Compound & Symmetry & Functional & Result \\
\hline
Zr$_{3}$In on an InAlP$_{2}$(110) substrate & - & ML-DFT-r2SCAN & interface energy -0.51 J/m² \\
Cs$_{3}$Lu$_{3}$Ge$_{3}$Pt$_{2}$S$_{13}$ & Cmc2$_{1}$, no. 36 & ML-DFT-r2SCAN & estimated band gap 1.48 eV \\